Surrogate-model predictions

1. Ti(0001) grown on FeNi(101): surrogate r2SCAN+rVV10 work of interfacial separation 4.8 J/m2
2. SrHg(111) grown on NbTe4(100): surrogate r2SCAN+rVV10 work of interfacial separation 1.8 J/m2
3. CaF2(110) (fluorite structure) covered by Mg(0001): surrogate r2SCAN+rVV10 (remark: this method failed a lab check: a work of adhesion's change between two substrates) work of separation (WoS) 0.5 J/m2
4. MoO2(100) (tugarinovite structure) covered by Mg(0001): surrogate r2SCAN+rVV10 (remark: this method has passed no lab check, and failed one on pairs that react) work of separation (WoS) 1.9 J/m2